# Learned estimates of DFT results (not first-principles results)

BaMnSc2S5 (space group P21/m), (001) surface | an ML model of the study of adsorption in HSE06+D4 (starting from r2SCAN+rVV10's structures) | E_ads(H) from HSE06+D4: 0.56 eV
La3Ni2Au2 (space group C2/m), (110) surface | ML-RPBE | ΔE_H (RPBE): -0.54 eV
Ag2SnTe3 (space group Imm2), (010) surface | an ML model of the study of adsorption in HSE06 (starting from r2SCAN's structures) | F adsorption energy (HSE06): 0.73 eV
La₂Cr₂Cd₂C₅(010) surface (space group Pm, no. 6) | an ML model of the study of adsorption in HSE06+D4 (starting from r2SCAN's structures) | E_ads(S) from HSE06+D4: -2.51 eV
SiTe₃(113) surface (space group P4₁, no. 76) | an ML model of the study of adsorption in HSE06+D4 (starting from r2SCAN's structures) | E_ads(H) from HSE06+D4: -0.02 eV
HgMg₁₅O₂₄(110) surface (space group P2/c, no. 13) | ML-BEEF-vdW, on RPBE's structures | ΔE_ads of C* (DFT, BEEF-vdW): 2.86 eV
Y7Pt2Se2 (space group Imm2), (512) surface | an ML model of the study of adsorption in HSE06 (starting from r2SCAN's structures) | E_ads of OH (HSE06): -2.79 eV
SrCo₄Ge₆(001) surface (space group I-42m, no. 121) | ML-DFT-r2SCAN | meta-GGA (r2SCAN) adsorption energy for *H: -0.64 eV
Zr5AuSb3 (space group P63/mcm), (10-10) surface | ML-RPBE | adsorption energy of CO calculated with the RPBE functional: -1.87 eV
MnSnF₆(01-12) surface (space group R-3, no. 148) | ML-DFT-r2SCAN | meta-GGA (r2SCAN) adsorption energy for *O: 2.22 eV
Ge₄PtBi₂(110) surface (space group I4/mcm, no. 140) | ML-RPBE | adsorption energy of CH₃ calculated with the RPBE functional: 0.86 eV
CeIr₂Ti₂(112) surface (space group P4/nmm, no. 129) | ML-RPBE | ΔE_O (RPBE): -2.46 eV
Ti₂ReHg(211) surface (space group P4/mmm, no. 123) | an ML model of the study of adsorption in HSE06 (starting from r2SCAN+rVV10's structures) | H adsorption energy (HSE06): -1.15 eV
Nb₂Fe₃Ge(10-14) surface (space group P6₃/mmc, no. 194) | ML-DFT-r2SCAN | meta-GGA (r2SCAN) adsorption energy for *C: 0.99 eV
SeIn3Te2 (space group I4/mmm), (110) surface | an ML model of the study of adsorption in HSE06 (starting from r2SCAN+rVV10's structures) | O adsorption energy (HSE06): 1.55 eV
In₄AsP₃(102) surface (space group I-42m, no. 121) | an ML model of the study of adsorption in HSE06 (starting from r2SCAN's structures) | E_ads of CO (HSE06): -0.26 eV
YO (space group C2/m), (110) surface | an ML model of the study of adsorption in HSE06+D4 (starting from r2SCAN's structures) | E_ads(H) from HSE06+D4: -1.12 eV
LaCu₅Hf₂(103) surface (space group Immm, no. 71) | ML-RPBE | ΔE_S (RPBE): -2.81 eV
FePdCu(31-1) surface (space group C2/m, no. 12) | ML-RPBE | ΔE_C (RPBE): 2.77 eV
Fe₃Hf(011) surface (space group Cmm2, no. 35) | ML-RPBE | ΔE_H (RPBE): -0.70 eV
Ho₃H(0001) surface (space group P-3m1, no. 164) | ML-RPBE | adsorption energy of H₂O calculated with the RPBE functional: -0.65 eV
TiV3Mo2Si2 (space group C2), (001) surface | ML-RPBE | ΔE_H (RPBE): -0.91 eV
LaY₃Si₃(30-31) surface (space group P-62m, no. 189) | ML-RPBE | adsorption energy of OH calculated with the RPBE functional: -2.32 eV
HfRu₂S₆(10-10) surface (space group P-31m, no. 162) | ML-DFT-r2SCAN | meta-GGA (r2SCAN) adsorption energy for *S: -0.12 eV
Ca₉Sn₅(3-1-21) surface (space group R-3, no. 148) | an ML model of the study of adsorption in HSE06 (starting from r2SCAN's structures) | H adsorption energy (HSE06): -0.63 eV
HgGaO₃(10-1) surface (space group P-1, no. 2) | an ML model of the study of adsorption in HSE06 (starting from r2SCAN's structures) | E_ads of OH (HSE06): 1.58 eV
Ti₄NbO₅(112) surface (space group P4/mmm, no. 123) | ML-DFT-r2SCAN | r2SCAN-calculated adsorption energy E_ads for OH: -2.26 eV
Ga₂Hf₅N₃(01-12) surface (space group R-3m, no. 166) | an ML model of the study of adsorption in HSE06 (starting from r2SCAN's structures) | E_ads of OH (HSE06): -1.78 eV
NaLaAl4Si4 (space group P4/mmm), (110) surface | ML-DFT-r2SCAN | meta-GGA (r2SCAN) adsorption energy for *F: -1.92 eV
GdMg7In6Au2 (space group P4/mmm), (102) surface | an ML model of the study of adsorption in HSE06+D4 (starting from r2SCAN's structures) | OH adsorption energy (HSE06+D4): -1.71 eV
Ti₃GaC(010) surface (space group Cmcm, no. 63) | ML-BEEF-vdW, on RPBE's structures | adsorption energy ΔE_ads of CO calculated with the BEEF-vdW functional: -2.71 eV
Sc₆SbTe₂(101) surface (space group Pnma, no. 62) | an ML model of the study of adsorption in HSE06 (starting from r2SCAN's structures) | H adsorption energy (HSE06): -1.38 eV